Within ML-r²SCAN shifted to the HSE06 gap, BaVSbO6 (space group P-31c) is found to have a birefringence at 589 nm of 0.121.
Within ML-r²SCAN+rVV10 shifted to the HSE06 gap, Sc2P2S6 (space group C2/m) is found to have a birefringence at 589 nm of 0.41.
Cr3O5F3 (space group Cc) was studied in ML-r²SCAN+U shifted to the HSE06 gap, where its birefringence at 589 nm equals 0.91.
Li4AlRhO6 (space group P1) was studied in ML-r²SCAN+U shifted to the HSE06 gap, where its birefringence at 589 nm equals 1.12.
Within ML-r²SCAN shifted to the HSE06 gap, KLi4NpTi3W2O17 (space group P2) is found to have a birefringence at 589 nm of 0.112.
Na2CrF6 (space group P21/c) was studied in ML-r²SCAN+U shifted to the HSE06 gap, where its birefringence at 589 nm equals 0.033.
Within ML-r²SCAN shifted to the HSE06 gap, Cs2In2As2O7 (space group P-3m1) is found to have a birefringence at 589 nm of 0.048.
Within ML-r²SCAN+rVV10 shifted to the HSE06 gap, Sr3MgCl8 (space group C222) is found to have a birefringence at 589 nm of 0.0180.
C4H6CuN3 (space group I-4) was studied in ML-r²SCAN+rVV10 shifted to the HSE06 gap, where its birefringence at 589 nm equals 0.071.
Within ML-r²SCAN shifted to the HSE06 gap, Sr4PtO6 (space group R-3c) is found to have a birefringence at 589 nm of 0.034.
NaLiMnSe2 (space group P3m1) was studied in ML-r²SCAN shifted to the HSE06 gap, where its birefringence at 589 nm equals 0.062.
Within ML-r²SCAN+U, Cr3Cu6WO18 (space group P32) is found to have a birefringence at 589 nm of 0.133.
C16H12Br2O4 (space group P-1) was studied in ML-r²SCAN+rVV10 shifted to the HSE06 gap, where its birefringence at 589 nm equals 0.59.
Within ML-r²SCAN+U shifted to the HSE06 gap, ZnSc2GeO6 (space group P21/m) is found to have a birefringence at 589 nm of 0.058.
Within ML-r²SCAN+rVV10 shifted to the HSE06 gap, C12H32CuCo2O18 (space group P1) is found to have a birefringence at 589 nm of 0.075.
PbY2O4 (space group Pbam) was studied in ML-r²SCAN shifted to the HSE06 gap, where its birefringence at 589 nm equals 0.058.